Compound & Symmetry & Method & Spin polarisation of current [%] \\
\hline
Y$_{5}$ScIr$_{6}$ & #65 & ML-DFT-r2SCAN & 9 \\
Mg2Pt2Cu & Immm & ML-DFT-r2SCAN & 10 \\